Machine-learning estimates, not calculations

{"formula": "alpha-quartz SiO2", "sg": "P3221", "case": "Zr substituting for Si paired with an extra, interstitial Be atom", "xc": "ML-estimated HSE06", "remark": "shallow levels aren't counted", "+1/0 thermodynamic level (from VBM) [eV]": 4.85}